Surrogate-model predictions

| compound | symmetry | system | functional | remark | result |
|---|---|---|---|---|---|
| Ga₂O₃ | C2/m | Va_O-mediated P_O diffusion, β-phase, 3+ charge state | surrogate HSE06 | - | migration barrier 2.2 eV |
| m-HfO₂ | - | C_Hf–Liᵢ | ML-estimated HSE06 | shallow levels aren't counted | (4+/3+) thermodynamic transition level above the valence band edge 0.07 eV |